Estimated by a model fitted to DFT

With estimated r2SCAN+rVV10, we obtain for RuAl(110) on NiSi2(111) (fluorite structure) (remark: this method has passed no lab check, and failed one on pairs that react) a work of separation of 3.6 J/m².